The numbers that follow are not calculations or measurements: all are machine-learned estimates of what the specified method would give. Some random noise has been added.

Estimated r²SCAN puts the segregation energy per atom (most stable interface position minus a position inside the semiconductor) for As occupying one Si site at the ZrC/Si(110) interface (remark: an idealized interface) at -1.5 eV.
Evaluating the complex binding energy (energy cost of separating the pair) for neutral defects for the complex formed by Ag at a substitutional site and Nb at a substitutional site in Ge with estimated HSE gives about 1.28 eV.
Estimated HSE complex binding energy (neutral pair from neutral constituents, > 0 is attractive) for In on a lattice site paired with Nb on a lattice site in Ge: about 0.7 eV.
With the estimated HSE functional, the binding energy of the complex (neutral defects, positive if bound) for a F–P defect pair (F_O–P_O) in C-type scandium oxide works out to 3.0 eV.
The pairing energy (neutral pair from neutral constituents, > 0 is attractive) obtained with estimated HSE for a vacancy of O next to Si on Sr's site in tetragonal SrTiO3 (I4/mcm) is 0.8 eV.
According to estimated r²SCAN, the relaxed adhesion energy (work per area to split the interface, minimized over which surface keeps the impurity) for the Rh(111)/Ti-ended Ti3SiC2(0001) junction incorporating 0.89 ML of Al (remark: not checked against measurements) equals 4.1 J/m².
The estimated HSE data give the binding energy (neutral defects, energy cost of separating the pair) for the Na_i-Y_Ge associate in zinc-blende SiGe (F-43m, ordered alloy phase) as 1.9 eV.
For the W(110)-on-TiN(001) interface carrying B impurities at 4.7e14 cm⁻² (remark: not checked against measurements), we find the estimated r²SCAN interfacial work of separation (both surfaces relaxed, impurity retained by the one that binds it more strongly) to be 2.4 J/m².
Applied to a film of Nb(110) on Ti2N(111) with 7.8e14 H atoms per square centimetre at the interface (remark: this method has passed no lab check, and failed one on pairs that react), estimated r2SCAN+rVV10 gives the relaxed separation work as 3.0 J/m².
For tungsten carbide-structured TaN(10-10) covered first with Cr at a dose of 5.3e14 cm^-2 and then with Sn(100) (remark: not checked against measurements), we find the estimated r²SCAN relaxed separation work to be 1.6 J/m².
